Estimates for ideal, clean interfaces

At the estimated r2SCAN+rVV10 level, a P63/mmc Mg (0001)/Pm-3m CsPbCl3 (100) junction (remark: this method failed a lab check: work of separation) shows a work of separation (WoS) of 0.36 J/m^2.
According to estimated r2SCAN+rVV10, a Pm-3m TmMg (100)/Fd-3m Gd2Ti2O7 (100) junction (remark: this method failed a lab check: work of separation) has a work of separation (WoS) of 2.53 J/m^2.
At the estimated r2SCAN+rVV10 level, a P6/mmm YbSi2 (10-11)/Pm-3m TiTc (100) junction shows a work of separation (WoS) of 4.04 J/m^2.
According to estimated r2SCAN+rVV10, a Pnma SrCO3 (001)/P63/mmc K3Sb (0001) junction has a work of separation (WoS) of 0.72 J/m^2.
According to estimated r2SCAN+rVV10, a Cmcm HfTe5 (010)/F-43m ZnSe (111)A junction (remark: this method failed a lab check: work of separation) has a work of separation (WoS) of 0.28 J/m^2.
At the estimated r2SCAN+rVV10 level, I4/mmm Gd2BiO2(001) on P-6m2 TaN(10-11) shows a work of separation (WoS) of 2.99 J/m^2.
At the estimated r2SCAN+rVV10 level, I4/m Ti5Se4(110) on Fm-3m CaO(100) (remark: this method failed a lab check: work of separation) shows a work of separation (WoS) of 0.96 J/m^2.
According to estimated r2SCAN+rVV10, Pm-3m YZn(100) on Pm-3m LuPd(100) has a work of separation (WoS) of 3.49 J/m^2.
According to estimated r2SCAN+rVV10, a F-43m SiC (100)/P-4m2 InGaSb2 (001) [zincblende (100)] junction has a work of separation (WoS) of 2.56 J/m^2.
At the estimated r2SCAN+rVV10 level, Mg(0001) on TiSi2(010) (C49 structure) (remark: this method has passed no lab check, and failed one on pairs that react) shows an interfacial cleavage energy of 1.82 J/m^2.
According to estimated r2SCAN+rVV10, a Pm-3m SrHg (100)/Im-3m Na (100) junction has a work of separation (WoS) of 0.89 J/m^2.
According to estimated r2SCAN+rVV10, a Pnma Pd3B (001)/P63/mmc Hf (0001) junction has a work of separation (WoS) of 4.36 J/m^2.